# Values estimated by a neural network

crystal  symmetry  functional  remark  result
B6Mn2Sr  Immm  ML-r2SCAN meta-GGA  -  E_form -0.35 eV per atom
Ca2Ga5Sb4  Fmmm  ML-r2SCAN meta-GGA  -  shear modulus 17.4 GPa
GaAs/In0.375Ga0.625As0.9375P0.0625 heterostructure, pseudomorphic on InP(110)  -  ML-HSE06+SOC  this method failed a lab check  VBO (first layer relative to the second layer) 0.11 eV
monoclinic Ta2O5 (100)/cubic RbF (100) stack  -  ML-r2SCAN+rVV10  this method failed a lab check  separation work 0.70 J m-2